amorphous Ba77Al8Hf15; ML-r2SCAN (remark: a learned potential made the glass); formation energy relative to the pure elements -0.01 eV per atom
a-HfO2–TiO2–La2O3 (59.9 mol% HfO2, 27.1 mol% TiO2, 13 mol% La2O3); ML-r2SCAN+rVV10 (remark: a learned potential made the glass); formation energy relative to the pure elements -3.67 eV per atom
a-Hf0.82Nb0.11Lu0.07O0.81N0.81; ML-r2SCAN+rVV10 (remark: a learned potential made the glass); formation energy relative to the pure elements -2.63 eV per atom
a-La0.61Hf0.34Zr0.05O1.38N0.21; ML-r2SCAN+rVV10 (remark: a learned potential made the glass); formation energy relative to the pure elements -3.45 eV per atom
amorphous Ti56Zr44 oxynitride with 48% N; ML-r2SCAN+rVV10 (remark: a learned potential made the glass); formation energy relative to the pure elements -2.53 eV per atom
a-La24Sb16Se60 (at.%); ML-r2SCAN+rVV10 (remark: a learned potential made the glass); formation energy relative to the pure elements -1.15 eV per atom
Co81Nb4P15 metallic glass (at.%); ML-r2SCAN (remark: a learned potential made the glass); formation energy relative to the pure elements -0.07 eV per atom
a-B17H12N29Si42 (mass density 2.261 g cm⁻³); ML-r2SCAN+rVV10 (remark: a learned potential made the glass); formation energy relative to the pure elements -0.42 eV per atom
Fe57Ba19B24 metallic glass (at.%); ML-r2SCAN (remark: a learned potential made the glass); formation energy relative to the pure elements 0.07 eV per atom
a-B2O3–SiO2–Na2O (30.1 mol% B2O3, 49.6 mol% SiO2, 20.3 mol% Na2O); ML-r2SCAN+rVV10 (remark: a learned potential made the glass); formation energy relative to the pure elements -2.65 eV per atom
amorphous Hf64La36 oxynitride with 50% N; ML-r2SCAN+rVV10 (remark: a learned potential made the glass); formation energy relative to the pure elements -2.69 eV per atom
a-Ge30Sb17Se53 (at.%); ML-r2SCAN+rVV10 (remark: a learned potential made the glass); formation energy relative to the pure elements -0.15 eV per atom
a-Ta52N36H12 (at.%, mass density 2.402 g cm⁻³); ML-r2SCAN+rVV10 (remark: a learned potential made the glass); formation energy relative to the pure elements -0.72 eV per atom
a-Na2O–P2O5–Al2O3–SiO2 (56 mol% Na2O, 17.4 mol% P2O5, 10.1 mol% Al2O3, 16.5 mol% SiO2); ML-r2SCAN+rVV10 (remark: a learned potential made the glass); formation energy relative to the pure elements -2.54 eV per atom
amorphous Ga73Nb20Sn7 oxide; ML-r2SCAN+rVV10 (remark: a learned potential made the glass); formation energy relative to the pure elements -2.19 eV per atom
a-Hf0.8Al0.17Zr0.03O1.75N0.11; ML-r2SCAN+rVV10 (remark: a learned potential made the glass); formation energy relative to the pure elements -3.52 eV per atom